Estimates for ideal, clean interfaces

When F-43m ZnSe(110) on R-3m RbTmS2(0001) is calculated with ML-r²SCAN+rVV10, the work of separation per unit area is 0.18 J/m^2. We ran ML-r²SCAN+rVV10 on Ni(001) on BaO-ended BaSnO3(001) (cubic perovskite structure) (remark: this method failed a lab check: a work of adhesion's change between two substrates) and found that its interface separation energy is 1.02 J/m^2. When the Nb$_{5}$N$_{6}$ (0001)/HoTl (111) interface is calculated with ML-r²SCAN+rVV10, the work of separation per unit area is 3.14 J/m^2. When Pnma ZrPtGe(101) on P63/mmc NbSe2(0001) is calculated with ML-r²SCAN+rVV10, the work of separation per unit area is 1.48 J/m^2. When the NiAl (111)/IrGe (011) interface is calculated with ML-r²SCAN+rVV10, the work of separation per unit area is 3.16 J/m^2. When the TaC (100)/V$_{3}$Sn (100) interface is calculated with ML-r²SCAN+rVV10, the work of separation per unit area is 3.08 J/m^2. When the SrTl (100)/InP (100) interface is calculated with ML-r²SCAN+rVV10 (remark: this method failed a lab check: work of separation), the work of separation per unit area is 2.22 J/m^2. When the Pb$_{2}$ZrTiO$_{6}$ (100) [perovskite (110)]/LaScO$_{3}$ (100) interface is calculated with ML-r²SCAN+rVV10, the work of separation per unit area is 2.79 J/m^2.